Estimates, from a fitted model

ML-estimated lattice constant c [nm]
PrAgMgP2 (praseodymium silver magnesium phosphide) (space group P-3m1) | 0.710
Co3Sn2S1.34Se0.66 (space group R-3m) | 1.485
Mg3VH3O3F3 (space group P63/m) | 0.751
FeReB3 (space group P63/mmc) | 0.911
RbBaSb (rubidium barium antimonide) (space group P-62m) | 0.673
YbZnPO (space group R-3m) | 1.999
intermetallic AgBi2Sm (space group P4/nmm) | 0.948
Sc6PO12 (space group R-3) | 0.930
AgBi(MoO4)2 (space group I41/a) | 1.389
NaSbHg (space group P63/mmc) | 0.912
Zn0.94Cd0.06LaCuAs2 (space group P-3m1) | 0.773
SrPdF6 (strontium palladium fluoride) (space group R-3) | 1.169
TbZnAl (space group P-62m) | 0.4615
Cu4ReHO4 (space group P31) | 0.675
BCoN2 (space group R-3m) | 1.189
CaPd1.93Ga0.04As2 (calcium palladium gallium arsenide) (space group I4/mmm) | 1.060